Estimates, from a fitted model

ML-estimated highest optical phonon frequency [cm^-1]
KC$_{2}$Pt | 2127
ZrAuC$_{2}$ | 1059
Sr$_{3}$Ta$_{2}$ZnO$_{9}$ | 843
orthorhombic LiSc$_{2}$O$_{5}$ (No. 63) | 806
Na$_{2}$PtS$_{2}$ | 333
hexagonal TaTlPt$_{3}$O$_{9}$ (No. 188) | 793
Pr0.3La2.7Se4 | 201
Sc$_{3}$Mo(ClO$_{2}$)$_{3}$ | 886